NbSb2Rh3 (P21/m, no. 11) by ML-r²SCAN -> interband ε2 (5 eV) 10.0